{"compound": "GePSe", "space_group": "Pnna", "method": "ML-HSE06+D3", "predicted band gap [eV]": 2.40}